Estimates for ideal, clean interfaces

AlB2-type YbSi$_{2}$ (10$\bar{1}$1)/fcc Ag (111) stack
functional: estimated r2SCAN+rVV10
work of separation: 1.71 J/m²

monoclinic Pd$_{5}$B$_{2}$ (100)/orthorhombic Ta$_{3}$S$_{2}$ (010) stack
functional: estimated r2SCAN+rVV10
work of separation: 1.22 J/m²

Fd-3m Si(110) on Pm-3m SrMnO3(110)
functional: estimated r2SCAN+rVV10
work of separation: 2.54 J/m²

δ-UO$_{3}$ (100)/tetragonal Ba$_{3}$In$_{2}$O$_{6}$ (001) stack
functional: estimated r2SCAN+rVV10
work of separation: 1.35 J/m²

rhombohedral Ni$_{3}$C (10$\bar{1}$4)/cubic LaSn$_{3}$ (100) stack
functional: estimated r2SCAN+rVV10
work of separation: 3.47 J/m²

Rb2PtCl6(111) (Fm-3m)/PtS(100) (P4_2/mmc)
functional: estimated r2SCAN+rVV10
work of separation: 0.74 J/m²

L12 VRh$_{3}$ (110)/L12 NbRh$_{3}$ (111) stack
functional: estimated r2SCAN+rVV10
work of separation: 4.53 J/m²

Pd (111)/Sr-ended SrSnO$_{3}$ (010) (orthorhombic perovskite structure) interface
functional: estimated r2SCAN+rVV10
remark: this method failed a lab check: a work of adhesion's change between two substrates
work of separation: 1.03 J/m²

P-6m2 NbN(10-10) on F-43m CdTe(110)
functional: estimated r2SCAN+rVV10
remark: this method failed a lab check: work of separation
work of separation: 0.31 J/m²

Fm-3m InTe(111) on I41/a SrMoO4(112)
functional: estimated r2SCAN+rVV10
remark: this method failed a lab check: work of separation
work of separation: 0.46 J/m²

rhombohedral NaRhO$_{2}$ (10$\bar{1}$4)/monoclinic LaVO$_{4}$ (010) stack
functional: estimated r2SCAN+rVV10
work of separation: 0.84 J/m²

Pm-3m RuAl(111) on Pnma BaCu2Se2(101)
functional: estimated r2SCAN+rVV10
remark: this method failed a lab check: work of separation
work of separation: 2.57 J/m²

I4/m Ti5Te4(100) on Fm-3m CoSi2(110)
functional: estimated r2SCAN+rVV10
work of separation: 1.24 J/m²

D0a TaNi$_{3}$ (010)/M'-GdTaO$_{4}$ (010) stack
functional: estimated r2SCAN+rVV10
remark: this method failed a lab check: work of separation
work of separation: 1.93 J/m²

sodalite-type Ca$_{4}$Al$_{6}$O$_{13}$ (100)/tetragonal CdZnTe$_{2}$ (001) [zincblende (100)] stack
functional: estimated r2SCAN+rVV10
work of separation: 0.71 J/m²

tetragonal Ti$_{5}$Te$_{4}$ (110)/rhombohedral NaHoS$_{2}$ (10$\bar{1}$4) stack
functional: estimated r2SCAN+rVV10
remark: this method failed a lab check: work of separation
work of separation: 0.49 J/m²

TiAl (101)/YSi (111) (CrB structure) interface
functional: estimated r2SCAN+rVV10
remark: this method has passed no lab check, and failed one on pairs that react
work of separation: 2.39 J/m²

bcc Mo (110)/orthorhombic AuSn$_{4}$ (010) stack
functional: estimated r2SCAN+rVV10
work of separation: 2.9 J/m²

pyrochlore Ca$_{2}$Ta$_{2}$O$_{7}$ (110)/monoclinic ScTaO$_{4}$ (110) stack
functional: estimated r2SCAN+rVV10
work of separation: 1.37 J/m²

fcc Pt (110)/rhombohedral PdCoO$_{2}$ (01$\bar{1}$5) stack
functional: estimated r2SCAN+rVV10
work of separation: 2.98 J/m²

cubic Yb (100)/rhombohedral SbI$_{3}$ (10$\bar{1}$1) stack
functional: estimated r2SCAN+rVV10
remark: this method failed a lab check: work of separation
work of separation: 1.75 J/m²

Pnma MoGe2(101) on P6/mmm ZrB2(11-20)
functional: estimated r2SCAN+rVV10
work of separation: 3.84 J/m²

rhombohedral Pt$_{2}$Te$_{3}$ (0001)/tetragonal Ta$_{2}$Se (001) stack
functional: estimated r2SCAN+rVV10
work of separation: 0.39 J/m²

hexagonal WSe$_{2}$ (0001)/rhombohedral CuAlO$_{2}$ (01$\bar{1}$2) stack
functional: estimated r2SCAN+rVV10
work of separation: 0.4 J/m²